Estimates for ideal, clean interfaces

## I41md NbP(001) with a Pm-3m Sr3SnO(100) overlayer
ML-predicted r2SCAN+rVV10 results
work of separation: 2.14 J m⁻²

## P63/mmc Re(0001) with a P4/mmm PdHg(110) overlayer
ML-predicted r2SCAN+rVV10 results
work of separation: 2.93 J m⁻²

## P6422 TaSi2(10-11) with a P-3m1 Co2AlSi2(0001) overlayer
ML-predicted r2SCAN+rVV10 results
work of separation: 3.11 J m⁻²

## R-3m SrZrN2(10-14) with a Fm-3m Pb(100) overlayer
ML-predicted r2SCAN+rVV10 results
remark: this method failed a lab check: work of separation
work of separation: 0.81 J m⁻²

## Pm-3m Po(100) with a P-6m2 MoC(10-10) overlayer
ML-predicted r2SCAN+rVV10 results
work of separation: 1.08 J m⁻²

## Fe(110)–LaPO4(001) interface
ML-predicted r2SCAN+rVV10 results
remark: this method failed a lab check: a work of adhesion's change between two substrates
work of separation: 1.05 J m⁻²

## F-43m AlSb(111)B with a Pm-3m FeNi3(111) overlayer
ML-predicted r2SCAN+rVV10 results
remark: this method failed a lab check: work of separation
work of separation: 2.56 J m⁻²

## P-3m1 Co2AlSi2(0001) on Pm-3m LaB6(111)
ML-predicted r2SCAN+rVV10 results
work of separation: 1.93 J m⁻²

## Au(001)–Nb-terminated Nb2AlC(0001) interface
ML-predicted r2SCAN+rVV10 results
remark: this method has passed no lab check, and failed one on pairs that react
work of separation: 4.38 J m⁻²

## Fd-3m Ge(111) with a Fd-3m YRh2(111) overlayer
ML-predicted r2SCAN+rVV10 results
remark: this method failed a lab check: work of separation
work of separation: 2.8 J m⁻²

## Fm-3m AgBr(100) with a P4mm BaTiO3(100) overlayer
ML-predicted r2SCAN+rVV10 results
work of separation: 0.95 J m⁻²

## P3121 GeO2(10-10) with a R-3 CaMgC2O6(10-11) overlayer
ML-predicted r2SCAN+rVV10 results
work of separation: 1.52 J m⁻²

## P-3m1 MgCl2(0001) with a R-3m LaCuO2(01-12) overlayer
ML-predicted r2SCAN+rVV10 results
work of separation: 0.28 J m⁻²

## P4/mbm V3B2(110) with a Pm-3m TmAu(110) overlayer
ML-predicted r2SCAN+rVV10 results
work of separation: 3.3 J m⁻²

## Pm-3m CoGa(110) with a P63/m Nb3Se4(10-10) overlayer
ML-predicted r2SCAN+rVV10 results
work of separation: 1.54 J m⁻²

## P4/nmm CaHBr(001) with a Fm-3m Ir(110) overlayer
ML-predicted r2SCAN+rVV10 results
remark: this method failed a lab check: work of separation
work of separation: 0.56 J m⁻²